Values estimated by a neural network for known or invented materials:

ML-r2SCAN run on Nb3Pt4 (P6/mmm) finished: intensity reflection coefficient at 650 nm = 60.8 %
ML-r2SCAN run on Lu3Hg4 (R-3) finished: intensity reflection coefficient at 650 nm = 60.9 %
ML-r2SCAN run on Zr2NiAl8 (P4/mmm) finished: intensity reflection coefficient at 650 nm = 51.6 %
ML-r2SCAN run on Sc3Zn2Rh (P4/mmm) finished: intensity reflection coefficient at 650 nm = 51.0 %
ML-r2SCAN run on RhMoNi3 (Cmcm) finished: intensity reflection coefficient at 650 nm = 67.4 %
ML-r2SCAN run on YZnRh4Ga2 (P4/mbm) finished: intensity reflection coefficient at 650 nm = 51.2 %
ML-r2SCAN run on La8Cu7Si24Sn (I4mm) finished: intensity reflection coefficient at 650 nm = 59.7 %
ML-r2SCAN run on SbTa2NbB4 (Pmm2) finished: intensity reflection coefficient at 650 nm = 56.0 %